Machine-learning estimates, not calculations

SnO (P4/nmm), interstitial Re diffusion, tetragonal, charge +1 by ML-estimated HSE06 => migration barrier 1.24 eV
zinc-blende ZnS, Ba on Zn's site next to O on S's site by ML-HSE06 => binding energy (positive if they attract) (between neutral defects) 0.88 eV
B4 zinc(II) oxide, complex formed by an Al substitutional on Zn and an interstitial vanadium atom by surrogate hybrid DFT (HSE06) => association energy for Al_Zn⁺¹ + vanadiumᵢ⁺¹ -> (Al_Zn–vanadiumᵢ)⁺² (energy cost of separating the pair) -0.67 eV
zinc-blende BAs, complex of Ti at a site normally held by B and substitutional Be on the B site at nearest-neighbour separation by estimated HSE06 => pair binding energy (Be_B(-1) + Ti_B(0) → Be_B–Ti_B(-1)) 0.11 eV
sapphire (Al2O3), As at a site normally held by O in the first coordination shell of the In_Al substitutional defect by estimated HSE06 => energy lowering upon pairing, As_O(-1) + In_Al(-2) → As_O–In_Al(-3) 0.17 eV
polar orthorhombic HfO2 (Pca21), complex of substitutional La on the Hf sublattice and Nb in place of one Hf atom by estimated HSE06 => reaction energy gain for La_Hf(-1) + Nb_Hf(-1) → La_Hf–Nb_Hf(-2) -0.01 eV
rock-salt MgO, nearest-neighbour pair of interstitial Fe and Cr at an interstitial site by ML-predicted HSE06 (remark: shallow levels aren't counted) => +1/0 charge-state transition energy above the VBM 4.99 eV
wurtzite BeO, O on Be's site next to Ti on Be's site by ML-predicted HSE06 => binding energy (attraction positive) for O_Be(-3) + Ti_Be(0) → O_Be–Ti_Be(-3) 2.71 eV
cubic Y2O3 (Ia-3), Ga on O's site next to interstitial Li by ML-predicted HSE06 => pair binding energy (Ga_O(-1) + Li_i(+1) → Ga_O–Li_i(0)) 0.7 eV
β-Si3N4, complex of substitutional O on the N sublattice and an extra, interstitial Cr atom by ML-HSE06 => binding energy (Fermi level at the conduction band's bottom) 0.9 eV
crystalline InGaZnO4, with Ga and Zn ordered in rows, complex of Al on the Ga sublattice and a single Re atom replacing Ga at nearest-neighbour separation by surrogate HSE06 (remark: shallow levels aren't counted) => ε(+4/+3) above the valence band maximum 1.23 eV
wurtzite AlN, first-neighbour pair formed by In occupying one Al site and Sc occupying one Al site by ML-HSE06 => pair binding energy at total charge 0 -0.04 eV
4H-SiC (P63mc), Ru_Si-Li_i pair by surrogate HSE06 (remark: shallow levels aren't counted) => transition level above valence band (+2/+1) 0.92 eV
m-ZrO2, Zn on the Zr site beside a Ca_Zr substitution by ML-predicted HSE06 => pair binding energy at total charge 0 1.14 eV
α-quartz SiO2, complex of P on the Si site and a Te atom occupying an O site by ML-predicted HSE06 => binding energy (positive if they attract) (P_Si(+1) + Te_O(0) → P_Si–Te_O(+1)) 0.7 eV
anatase TiO2, substitutional C on the Ti site directly beside an extra Cl atom between lattice sites by estimated HSE06 => binding energy (positive if they attract) (C_Ti(0) + Cl_i(+1) → C_Ti–Cl_i(+1)) 1.02 eV